Surrogate-model predictions

With estimated r2SCAN+rVV10, we obtain for I4/mcm Co2B (110) grown on Fm-3m TiC (100) a work of separation (WoS) of 3.56 J m⁻².
With estimated r2SCAN+rVV10, we obtain for Im-3m K(100) on I-43d Y2C3(100) a work of separation (WoS) of 0.83 J m⁻².
Calculations on Fm-3m LiCl (100) grown on P-4m2 InGaP2 (001) [zincblende (100)] with estimated r2SCAN+rVV10 yield a work of separation (WoS) of 0.26 J m⁻².
With estimated r2SCAN+rVV10, we obtain for C2/m TiO(001) on I4/mmm Y2BiO2(103) a work of separation (WoS) of 1.73 J m⁻².
With estimated r2SCAN+rVV10, we obtain for Fm-3m ScB12 (110) grown on Im-3m Na (111) a work of separation (WoS) of 1.71 J m⁻².
Calculations on P63/mmc Pt2B (10-10) grown on R-3m Ba3Nb2O8 (0001) with estimated r2SCAN+rVV10 (remark: this method failed a lab check: work of separation) yield a work of separation (WoS) of 0.57 J m⁻².
Calculations on P-3m1 Ni2In3 (01-11) grown on P63/mmc Cd (0001) with estimated r2SCAN+rVV10 yield a work of separation (WoS) of 1.42 J m⁻².
With estimated r2SCAN+rVV10, we obtain for P4/mmm MnIr(101) on Fd-3m Ge(100) (remark: this method failed a lab check: work of separation) a work of separation (WoS) of 2.73 J m⁻².
Calculations on P63/mmc Er (10-10) grown on Fm-3m KBr (110) with estimated r2SCAN+rVV10 (remark: this method failed a lab check: work of separation) yield a work of separation (WoS) of 0.48 J m⁻².
Calculations on P63/mmc ZrNi3(10-10) on P-6m2 WN(10-10) with estimated r2SCAN+rVV10 yield a work of separation (WoS) of 2.89 J m⁻².
With estimated r2SCAN+rVV10, we obtain for the TiSi2 (001) (C49 structure)–Ni (001) interface (remark: this method has passed no lab check, and failed one on pairs that react) an interfacial cleavage energy of 4.49 J m⁻².
With estimated r2SCAN+rVV10, we obtain for Cmcm TiSi2 (001) grown on I4/mcm Ta2Ni (110) a work of separation (WoS) of 4.33 J m⁻².